According to ML-r2SCAN meta-GGA, In2Ga3Sb2 [Cmcm, orthorhombic] has a predicted energy gap of 0.00 eV.